Machine-learning estimates, not calculations

[ML-predicted r2SCAN+rVV10] orthorhombic YSi(010) on monoclinic ZrSe3(001) (remark: this method failed a lab check: work of separation): work of separation per unit area = 1.8 J m-2
[ML-predicted r2SCAN+rVV10] Pnma IrGe(011) on Fm-3m Pd(111): work of separation per unit area = 3.3 J m-2
[ML-predicted r2SCAN+rVV10] orthorhombic Ag2BaSnSe4(001) on tetragonal BaSe3(001): work of separation per unit area = 0.6 J m-2
[ML-predicted r2SCAN+rVV10] trigonal Nd2O2Se(0001) on hexagonal InGaO3(0001): work of separation per unit area = 1.2 J m-2
[ML-predicted r2SCAN+rVV10] cubic TiN(100) on monoclinic BiS2(10-1) (remark: this method failed a lab check: work of separation): work of separation per unit area = 1.1 J m-2
[ML-predicted r2SCAN+rVV10] hexagonal YB2(10-10) on fcc Pd(100): work of separation per unit area = 4.7 J m-2
[ML-predicted r2SCAN+rVV10] fcc Pd(111) on orthorhombic RuGa2(001) (remark: this method failed a lab check: work of separation): work of separation per unit area = 4.3 J m-2
[ML-predicted r2SCAN+rVV10] I4/mmm In(101) on Fm-3m NbC(100): work of separation per unit area = 1.1 J m-2
[ML-predicted r2SCAN+rVV10] face-centered cubic Ag(110) on rhombohedral Al2O3(01-12) (remark: this method failed a lab check: work of separation): work of separation per unit area = 0.8 J m-2
[ML-predicted r2SCAN+rVV10] body-centered tetragonal In(110) on tetragonal Hf5Te4(110): work of separation per unit area = 1 J m-2
[ML-predicted r2SCAN+rVV10] fluorite-type NiSi2(111) on hexagonal Be(0001): work of separation per unit area = 2.2 J m-2
[ML-predicted r2SCAN+rVV10] B2 ErMg(110) on tetragonal CuAl2(110): work of separation per unit area = 2.5 J m-2
[ML-predicted r2SCAN+rVV10] tetragonal PdHg(110) on rhombohedral Fe2O3(0001) (remark: this method failed a lab check: work of separation): work of separation per unit area = 1.3 J m-2
[ML-predicted r2SCAN+rVV10] tetragonal TaAs(101) on rhombohedral KTbS2(0001) (remark: this method failed a lab check: work of separation): work of separation per unit area = 0.3 J m-2
[ML-predicted r2SCAN+rVV10] SrSnO3(001) covered by Mg(0001) (remark: this method failed a lab check: a work of adhesion's change between two substrates): interface separation energy = 2.7 J m-2
[ML-predicted r2SCAN+rVV10] I4/mmm TaNi2(112) on Fm-3m GdSb(100): work of separation per unit area = 2.9 J m-2
[ML-predicted r2SCAN+rVV10] CsCl-type LiTl(100) on monoclinic ZrO2(11-1) (remark: this method failed a lab check: work of separation): work of separation per unit area = 1.2 J m-2
[ML-predicted r2SCAN+rVV10] Pca21 HfO2(100) on Fm-3m SnTe(100): work of separation per unit area = 0.4 J m-2
[ML-predicted r2SCAN+rVV10] I-42d AgAlTe2(110) on Pnma PbCl2(100): work of separation per unit area = 0.5 J m-2
[ML-predicted r2SCAN+rVV10] P4/mmm NbIr(100) on P4/nmm ZrSiSe(001): work of separation per unit area = 2.1 J m-2
[ML-predicted r2SCAN+rVV10] cubic RuAl(100) on tetragonal Rb2HgO2(001) (remark: this method failed a lab check: work of separation): work of separation per unit area = 0.5 J m-2
[ML-predicted r2SCAN+rVV10] trigonal TiSe2(0001) on 4H-CdBr2(0001) [4H polytype] (remark: this method failed a lab check: work of separation): work of separation per unit area = 0.2 J m-2
[ML-predicted r2SCAN+rVV10] R-3c InBO3(10-11) on P42/n Ag4SiO4(110): work of separation per unit area = 1.4 J m-2
[ML-predicted r2SCAN+rVV10] β′-TaRu(101) on orthorhombic ScGe(111): work of separation per unit area = 3.2 J m-2